Within ML-RPBE, the (211) surface of La3Fe6Ir2 (space group Im-3m) is found to have a RPBE-calculated nitrogen adsorption energy ΔE_N* of -1.8 eV. The (13$\bar{1}$) face of yttrium gallium selenide (YGa$_7$Se$_{20}$) (space group Cm) was studied in an ML model of the study of adsorption in HSE06+D4 (starting from r²SCAN's structures), where its energy change on hydrogen adsorption using the HSE06 hybrid functional with Grimme's D4 dispersion equals 0.3 eV. Within an ML model of the study of adsorption in HSE06+D4 (starting from r²SCAN's structures), the B4 Ca1 S7 (010) surface (space group Pmn2$_1$) is found to have a ΔE$_{ads}$(CO) at the HSE06-D4 level of -0.7 eV. Within ML-r²SCAN, the (001) face of titanium tantalum germanide (Ti$_2$TaGe$_6$) (space group C222) is found to have a ΔE_N* (r2SCAN) of -1.1 eV. the intermetallic LaTh (101) surface (space group P4/mmm) was studied in ML-r²SCAN, where its E$_{ads}$ of H$_2$O (r2SCAN) equals -0.8 eV. the intermetallic RhIr$_3$Al$_4$ (001) surface (space group Pm) was studied in ML-RPBE, where its RPBE-calculated nitrogen adsorption energy ΔE_N* equals 0.5 eV. Within an ML model of the study of adsorption in HSE06+D4 (starting from r²SCAN+rVV10's structures), the (20-1) surface of Sr3RhBi (space group C2/m) is found to have an energy change on oxygen adsorption using the HSE06 hybrid functional with Grimme's D4 dispersion of -1.6 eV. The (100) face of tin rhodium antimonide (SnRhSb) (space group Cmmm) was studied in ML-RPBE, where its ΔE_OH* (RPBE) equals 0.3 eV.